Surrogate-model predictions

The La_Mg-N_i complex in rock-salt MgO was studied in estimated HSE06, where its binding energy (positive if they attract) (Fermi level at mid-gap) equals 0.79 eV.
Within surrogate HSE06, a complex of a beryllium atom occupying a carbon site and interstitial copper in diamond (remark: shallow levels aren't counted) is found to have a ε(+1/0) above the valence band maximum of 0.56 eV.
Within ML-estimated HSE06, the Cl_N-La_Al complex in wurtzite AlN (P63mc) is found to have a complex binding energy for total charge +2 of 0.4 eV.
Within ML-predicted HSE06, the Cl_O-W_La pair in hexagonal La2O3 (P-3m1) (remark: shallow levels aren't counted) is found to have a 0/-1 ionization level above the VBM of 4.4 eV.
Within ML-estimated HSE06, Sn on the Sc site paired with a C atom at an interstitial site in cubic Sc2O3 (Ia-3) (remark: shallow levels aren't counted) is found to have a transition level above valence band (0/-1) of 3.63 eV.
Within surrogate HSE, a substitutional germanium impurity at the indium site complexed with interstitial vanadium in cubic In2O3 is found to have a binding energy (positive if they attract) (Ge_In(+1) + vanadium_i(+1) → Ge_In–vanadium_i(+2)) of 0.1 eV.
One O atom in place of a host N atom next to substitutional Al on the Si site in β-Si3N4 was studied in surrogate HSE06, where its binding energy of the pair in charge state -2 equals -0.38 eV.
Ga on Ge's site next to interstitial Co in zinc-blende SiGe (F-43m) (an ordered alloy) was studied in ML-predicted HSE06, where its binding energy of the complex formed via Ga_Ge(-1) + Co_i(+1) → Ga_Ge–Co_i(0) equals 0.51 eV.
Si-site S with an adjacent Si vacancy with charge +2 in SiC (4H) was studied in ML-r2SCAN, where its long-range migration barrier equals 5.96 eV.
Ru interstitial in the 0 charge state in InP (F-43m) (zinc-blende) was studied in ML-estimated r2SCAN, where its rate-limiting migration barrier equals 0.92 eV.
Within surrogate HSE06, W at a site normally held by Sn adjacent to one W atom in place of a host Sn atom in litharge-type SnO is found to have a complex binding energy, W_Sn(+1) + W_Sn(+1) → W_Sn–W_Sn(+2) of 0.35 eV.
Within surrogate HSE06, As on O's site next to La on Al's site in alpha-Al2O3 is found to have a fixed-charge binding energy for As_O(+2) + La_Al(0) → As_O–La_Al(+2) of 1.31 eV.
P in place of one Hf atom next to a Cr_i interstitial in monoclinic HfO2 (P21/c) was studied in estimated HSE06, where its defect-pair binding energy for P_Hf(0) + Cr_i(0) → P_Hf–Cr_i(0) equals 1.89 eV.
Substitutional Lu on the Y sublattice paired with Zn in place of one Y atom in bixbyite Y2O3 was studied in ML-HSE06 (remark: shallow levels aren't counted), where its transition level above valence band (+1/0) equals 0.88 eV.
Within ML-estimated HSE06, the Ba_Ga-V_As complex in zinc-blende GaAs is found to have a complex binding energy, Ba_Ga(-1) + v_As(-1) → Ba_Ga–v_As(-2) of 1.15 eV.
A single Ga atom replacing Si with the Fe-on-Si substitution as its nearest neighbour in low quartz (SiO2) was studied in estimated HSE06, where its binding energy (attraction positive) for Fe_Si(0) + Ga_Si(0) → Fe_Si–Ga_Si(0) equals 1.02 eV.
Within ML-HSE06, a vacancy of O next to interstitial Cu in rutile GeO2 is found to have a binding energy (positive if they attract) (v_O(+2) + Cu_i(+1) → v_O–Cu_i(+3)) of 0.03 eV.
Within estimated HSE06, the Cd_La-Sc_Al complex in rhombohedral LaAlO3 (remark: shallow levels aren't counted) is found to have a +2/+1 level below the conduction band minimum of 5.24 eV.
Ga on Ce's site next to Mg on Ce's site in ceria (CeO2) was studied in ML-predicted HSE06 (remark: shallow levels aren't counted), where its E(-1/-3) − E_VBM equals 1.39 eV.
Within ML-HSE06, the first-neighbour pair formed by Y on the Mo sublattice and O at an interstitial site in 2H-MoS2 (remark: shallow levels aren't counted) is found to have a position of the -1/-2 level above the VBM of 0.8 eV.
Within ML-predicted HSE06, Mg on the Ga site paired with a Sr atom occupying a Ga site in zinc-blende GaSb is found to have a pair binding energy (Mg_Ga(-1) + Sr_Ga(-1) + 2 h⁺ → Mg_Ga–Sr_Ga(0)) of 0.06 eV.
Interstitial Ge with charge +2 in monoclinic ZrO2 was studied in estimated r2SCAN, where its migration barrier equals 2.94 eV.
Within estimated HSE06, the Na_i defect next to the Li_Ga substitutional defect in crystalline InGaZnO4, with Ga and Zn ordered in rows is found to have a pair binding energy (Li_Ga(0) + Na_i(+1) → Li_Ga–Na_i(+1)) of 0.52 eV.
Within ML-estimated HSE06, the first-neighbour pair formed by an extra H atom between lattice sites and the Fe interstitial in β-Ga2O3 is found to have a neutral binding energy of 0.31 eV.